Neural-network predictions for materials that may not exist (not simulated directly):

When the junction between In0.8125Ga0.1875As0.75Sb0.25 and In0.3125Al0.6875Sb grown on AlAs0.375Sb0.625(001) is calculated with ML-HSE06 + SOC (remark: this method failed a lab check), the hole barrier from the first layer into the second is -0.26 eV.
We ran ML-HSE06 + SOC on Si0.125Ge0.875/Zn0.9375Mg0.0625S0.3125Se0.6875 on GaSb(001) (remark: this method failed a lab check) and found that its hole barrier from the first layer into the second is 1.40 eV.
We ran ML-HSE06 + SOC on the junction between In0.25Al0.75As0.9375P0.0625 and Zn0.5625Mg0.4375S0.75Se0.25 grown on GaAs(001) (remark: this method failed a lab check) and found that its hole barrier from the first layer into the second is 1.46 eV.
When the junction between Al0.625Ga0.375As0.0625Sb0.9375 and Zn0.375Cd0.25Mg0.375S0.125Se0.875 grown on In0.0625Ga0.9375Sb(001) is calculated with ML-HSE06 + SOC (remark: this method failed a lab check), the hole barrier from the first layer into the second is 1.43 eV.
We ran ML-HSE06 + SOC on the junction between aluminum antimonide and In0.1875Al0.8125As0.125Sb0.875 grown on GaSb(001) (remark: this method failed a lab check) and found that its hole barrier from the first layer into the second is -0.05 eV.
When the junction between In0.9375Ga0.0625As and In0.8125Al0.1875As0.125P0.875 grown on In0.375Ga0.625As(001) is calculated with ML-HSE06 + SOC (remark: this method failed a lab check), the hole barrier from the first layer into the second is 0.65 eV.
When the junction between In0.5Al0.5As0.5625P0.4375 and AlAs0.875P0.125 grown on GaSb(001) is calculated with ML-HSE06 + SOC (remark: this method failed a lab check), the hole barrier from the first layer into the second is 0.00 eV.
We ran ML-HSE06 + SOC on the junction between GaP0.8125Sb0.1875 and Al0.125Ga0.875As0.625P0.375 grown on Al0.125Ga0.875P(001) (remark: this method failed a lab check) and found that its hole barrier from the first layer into the second is 0.21 eV.